Estimates for ideal, clean interfaces

compound & functional & remark & W$_{sep}$ [J/m^2] \\
\hline
Ti$_3$Ge(110) (I$\bar{4}$)/Pd(110) (Fm$\bar{3}$m) stack & ML-predicted r²SCAN+rVV10 & - & 4.4 \\
Aem2 Ta3S2(010) on Fd-3m Si(110) & ML-predicted r²SCAN+rVV10 & this method failed a lab check: work of separation & 0.8 \\
FePd(001) (P4/mmm)/Co$_2$AlSi$_2$(01$\bar{1}$1) (P$\bar{3}$m1) stack & ML-predicted r²SCAN+rVV10 & - & 5.2 \\
P4/nmm InBi(102) on P21/c MoO2(010) & ML-predicted r²SCAN+rVV10 & - & 0.6 \\
Bi$_2$O$_2$S(021) (Pnnm)/KLaTe$_2$(0001) (R$\bar{3}$m) stack & ML-predicted r²SCAN+rVV10 & - & 0.4 \\
SrSn$_2$As$_2$(0001) (R$\bar{3}$m)/SrPd$_2$(111) (Fd$\bar{3}$m) stack & ML-predicted r²SCAN+rVV10 & - & 1.3 \\
P63/mcm Hf5Ge3(10-10) on Fd-3m NdPt2(110) & ML-predicted r²SCAN+rVV10 & - & 4.3 \\
Zr$_9$S$_2$(001) (I4$_1$/amd)/VNi$_3$(001) (I4/mmm) stack & ML-predicted r²SCAN+rVV10 & - & 4.3 \\
NbGe$_2$(10$\bar{1}$1) (P6$_2$22)/ZrSiSe(001) (P4/nmm) stack & ML-predicted r²SCAN+rVV10 & - & 0.8 \\
Pa-3 RuS2(100) on P4/nmm CaHBr(001) & ML-predicted r²SCAN+rVV10 & - & 0.6 \\
TbMg(110) (Pm$\bar{3}$m)/Sr$_2$B$_2$O$_5$(001) (P2$_1$/c) stack & ML-predicted r²SCAN+rVV10 & this method failed a lab check: work of separation & 1.1 \\
Ir(111) (Fm$\bar{3}$m)/CuInS$_2$(110) (I$\bar{4}$2d) stack & ML-predicted r²SCAN+rVV10 & this method failed a lab check: work of separation & 1.9 \\
Au(110) (Fm$\bar{3}$m)/YAlO$_3$(100) (Pnma) stack & ML-predicted r²SCAN+rVV10 & this method failed a lab check: work of separation & 1.1 \\
ThN(111) (Fm$\bar{3}$m)/ZrB$_2$(0001) (P6/mmm) stack & ML-predicted r²SCAN+rVV10 & - & 4.8 \\
In(101) (I4/mmm)/Tm(0001) (P6$_3$/mmc) stack & ML-predicted r²SCAN+rVV10 & - & 2.4 \\
R-3 Mo3Te4(10-11) on Im-3m Ra(110) & ML-predicted r²SCAN+rVV10 & - & 1.4 \\
Cmcm NiB(111) on Cmcm CaPtO3(010) & ML-predicted r²SCAN+rVV10 & this method failed a lab check: work of separation & 1.1 \\
PbTe(100) (Fm$\bar{3}$m)/Mg$_3$NF$_3$(100) (Pm$\bar{3}$m) stack & ML-predicted r²SCAN+rVV10 & - & 0.4 \\
Co$_2$Al$_9$(001) (P2$_1$/c)/BiSe$_2$(10$\bar{1}$) (C2/m) stack & ML-predicted r²SCAN+rVV10 & this method failed a lab check: work of separation & 1.8 \\
Zr(0001) (P6$_3$/mmc)/Ti$_4$O$_5$(001) (I4/m) stack & ML-predicted r²SCAN+rVV10 & - & 3.1 \\
SrIn$_2$O$_4$(100) (Pnma)/BN(0001) (P6$_3$/mmc) stack & ML-predicted r²SCAN+rVV10 & - & 0.4 \\
VTc(110) (Pm$\bar{3}$m)/PbTiO$_3$(100) (P4mm) stack & ML-predicted r²SCAN+rVV10 & this method failed a lab check: work of separation & 2.4 \\
Pm-3m BaMoO3(110) on F-43m CuBr(110) & ML-predicted r²SCAN+rVV10 & this method failed a lab check: work of separation & 0.9 \\
Cu(111) on a ζ-Fe2N-structured W$_2$C(111) substrate & ML-predicted r²SCAN+rVV10 & this method has passed no lab check, and failed one on pairs that react & 3.2 \\
Cu$_2$GeSe$_3$(010) (Cc)/Cu$_2$SiSe$_3$(010) (Cc) stack & ML-predicted r²SCAN+rVV10 & - & 1.1 \\
Pd$_3$Sn(111) (Pm$\bar{3}$m)/Re(0001) (P6$_3$/mmc) stack & ML-predicted r²SCAN+rVV10 & - & 4.3 \\
Fm-3m PtSn2(111) on P63/mmc BN(0001) & ML-predicted r²SCAN+rVV10 & this method failed a lab check: work of separation & 0.3 \\
P63/mmc Tm(0001) on Fm-3m NaCl(100) & ML-predicted r²SCAN+rVV10 & this method failed a lab check: work of separation & 0.5 \\
Ag$_2$GeS$_3$(110) (Cmc2$_1$)/TaON(11$\bar{1}$) (P2$_1$/c) stack & ML-predicted r²SCAN+rVV10 & - & 0.9 \\
Co$_2$FeAl(111) (Fm$\bar{3}$m)/Nb$_2$Se$_3$(10$\bar{1}$) (P2$_1$/m) stack & ML-predicted r²SCAN+rVV10 & - & 1.7 \\
Ni(001) on AlF3(11−20) (rhombohedral trifluoride structure) & ML-predicted r²SCAN+rVV10 & this method failed a lab check: a work of adhesion's change between two substrates & 0.4 \\
P63/mmc Hf(10-10) on C2/m Ni3Sn4(100) & ML-predicted r²SCAN+rVV10 & - & 4.1 \\